Task: estimate the ML-hybrid DFT (HSE06) result for WGeAs [C2/m, #12].
Answer: predicted band gap Eg 0.00 eV

Q: What does ML-r2SCAN and r2SCAN+rVV10 give for BaLaSbO₅ [P2₁, #4]?
A: The high-frequency dielectric constant is 3.82.

Task: estimate the ML-r2SCAN+rVV10 with HSE06 band edges result for Fm-3m SrO(100) on P63/mmc K3As(0001).
Answer: valence band offset Ev(film) − Ev(substrate) -2.26 eV

Task: estimate the ML-DFT (r2SCAN) result for a (100)-oriented C₂H₂BrN₃ surface [Pbca, #61].
Answer: valence band maximum below the vacuum level 6.84 eV

Q: What does ML-DFT (r2SCAN) give for a (101)-oriented SrCu₂(SeO₃)₂Cl₂ surface [P2₁, #4] (from the bulk band edges)?
A: The valence band maximum below the vacuum level is 6.55 eV.

Task: estimate the ML-RPBE result for a (0001)-oriented Ni₂BiTe₂ surface [P6₃/mmc, #194].
Answer: DFT-RPBE HCOO adsorption energy 0.59 eV

Task: estimate the ML-r2SCAN+rVV10 result for DyLaO₂I₂ [P4mm, #99].
Answer: valence-band hole effective mass 0.95 m0

Task: estimate the ML-DFT (r2SCAN) result for Sc₂CPdO₈ [Cmmm, #65] (T = 300 K).
Answer: lattice thermal conductivity κl in the absence of isotopic disorder 13.2 W/mK

Task: estimate the ML-DFT (r2SCAN) result for KRb₂PS₃O [Cmc2₁, #36].
Answer: predicted band gap Eg 3.33 eV

Q: What does ML-DFT (r2SCAN) give for GaAg16Hf7O32 [P2/m]?
A: The E_f is -1.56 eV atom⁻¹.

Q: What does ML-r2SCAN+rVV10 with HSE06 band edges give for the ScCl₃(0001) (R3̄)/GaAs(100) (F4̄3m) heterointerface?
A: The valence band offset Ev(film) − Ev(substrate) is -4.27 eV.

Task: estimate the ML-DFT (r2SCAN) result for Sr7Ca2O9 [P2/m].
Answer: valence-band hole effective mass 1.81 m0

Q: What does ML-r2SCAN+rVV10 with HSE06 band edges give for Fm-3m NaBr(100) on I41/amd BaCu2O2(001)?
A: The valence band offset Ev(film) − Ev(substrate) is -2.07 eV.

Q: What does ML-r2SCAN+rVV10 give for Sn(100) (I4₁/amd) on top of Ag₂SO₄(001) (Fddd) (remark: this method failed a lab check)?
A: The work of separation (WoS) is 0.79 J/m^2.

Task: estimate the ML-hybrid DFT (HSE06) result for V on Be's site in Be4Te3Se [P-4m2] (remark: further charges may be stable).
Answer: acceptor level (0/−) above Ev 2.40 eV

Q: What does ML-LAK give for CuGe₂S₃ [Cmc2₁, #36]?
A: The predicted band gap Eg is 0.00 eV.

Q: What does ML-DFT (r2SCAN) give for a (110)-oriented Pd₅CuBe₃ surface [I4mm, #107]?
A: The work function is 4.74 eV.

Q: What does ML-hybrid DFT (HSE06) give for MgGa2Al4SiN8 [Pm]?
A: The predicted band gap Eg is 4.95 eV.

Task: estimate the ML-DFT (r2SCAN) result for SrAl₂S₄ (strontium thioaluminate) [I422, #97].
Answer: G 25.2 GPa

Task: estimate the ML-DFT (r2SCAN) result for Ca3YAu4 [Im-3m].
Answer: predicted band gap Eg 0.00 eV

Q: What does ML-r2SCAN+rVV10 give for the C-terminated MoC(0001)/CuAu(101) interface (remark: this method failed a lab check)?
A: The interfacial cleavage energy is 3.38 J/m^2.

Task: estimate the ML-DFT (r2SCAN) result for Zr₂Sc₂CBi₂ [I4/mmm, #139].
Answer: incompressibility 83 GPa

Q: What does ML-HSE06 + SOC give for the interface of Ga₀.₅In₀.₅As with AlAs, strained to In₀.₂₅Ga₀.₇₅As (001) (remark: this method failed a lab check)?
A: The conduction band offset Ec(second layer) − Ec(first layer) is 0.53 eV.

Task: estimate the ML model of a dielectric-dependent hybrid + SOC result for the interface of β-Ga₁.₅In₀.₅O₃ with β-Al₀.₂₅In₀.₂₅Ga₁.₅O₃, strained to β-Ga₂O₃ (010) (remark: this method failed a lab check).
Answer: conduction band offset Ec(second layer) − Ec(first layer) 0.49 eV